Approximate values from a learned model for real and hypothetical materials (not calculations):

| formula | symmetry | functional | interband ε2 (1.5 eV) |
|---|---|---|---|
| CaGe2IrPd | I-4m2, #119 | ML-DFT (r2SCAN) | 18 |
| Al2ScY6 | C2/m, #12 | ML-DFT (r2SCAN) | 24 |
| Bi4Ce2Cu | P-4m2, #115 | ML-r2SCAN+rVV10 | 15 |
| Nb2Ru5Ga | Pbam | ML-DFT (r2SCAN) | 31 |
| CuIn3Rh2 | P-3m1, #164 | ML-DFT (r2SCAN) | 12 |
| B4LaRu4 | I41/acd, #142 | ML-DFT (r2SCAN) | 33 |
| Ni2SrTi2 | P4/nmm, #129 | ML-DFT (r2SCAN) | 21 |
| Cu4Lu3Sn4 | Immm, #71 | ML-DFT (r2SCAN) | 19 |
| BiIr2Mg | Pmm2, #25 | ML-DFT (r2SCAN) | 27 |
| MgIr3B | R-3m | ML-DFT (r2SCAN) | 29 |
| Pt12Zn3Ge | Ama2 | ML-DFT (r2SCAN) | 35 |
| Co3N2PtZn4 | P-4m2, #115 | ML-DFT (r2SCAN) | 24 |
| Zr4MnZn6Si | Cmme | ML-DFT (r2SCAN) | 28 |
| CrGd2Ge3 | P6/mmm, #191 | ML-DFT (r2SCAN) | 20 |
| Au4Cu6RuW | Pnma, #62 | ML-DFT (r2SCAN) | 39 |
| Au4Pd2Sr3 | C2/m, #12 | ML-DFT (r2SCAN) | 10 |
| AuGa4Sn | F-43m, #216 | ML-DFT (r2SCAN) | 46 |
| Zr2ZnAgPt3Au9 | Cmmm | ML-DFT (r2SCAN) | 27 |
| BiSc3Te6 | P4/mmm, #123 | ML-r2SCAN+rVV10 | 12 |
| BaMg12 | P-3m1 | ML-DFT (r2SCAN) | 32 |
| Ga4PtRu5 | P4/mmm, #123 | ML-DFT (r2SCAN) | 15 |
| Al2Ga4La3 | C2/m, #12 | ML-DFT (r2SCAN) | 21 |
| AlSnZr6 | P-6m2, #187 | ML-DFT (r2SCAN) | 27 |
| La5InAl2 | I4/mcm | ML-DFT (r2SCAN) | 25 |
| CoHf3Mn8Ni3Si3 | P1, #1 | ML-DFT (r2SCAN) | 31 |
| AlPt2Te6 | P-31m, #162 | ML-DFT (r2SCAN) | 25 |
| Pd5Zr | P6/mmm, #191 | ML-DFT (r2SCAN) | 31 |
| Bi9CrNb2 | P4/mmm, #123 | ML-DFT (r2SCAN) | 37 |
| AlAu2Ca2 | Pnnm, #58 | ML-DFT (r2SCAN) | 18 |
| NbOPY | P4/nmm, #129 | ML-DFT (r2SCAN) | 5.0 |
| AlLi2 | Immm, #71 | ML-DFT (r2SCAN) | 13 |
| LaZrAs2 | R-3m | ML-DFT (r2SCAN) | 7 |